Machine-learning estimates, not calculations

{"formula": "HfO2", "sg": "Pca21", "case": "C on O's site next to Mn on Hf's site", "xc": "ML-HSE06 hybrid DFT", "remark": "shallow levels aren't counted", "transition level ε(3+/2+) measured from the VBM [eV]": 2.78}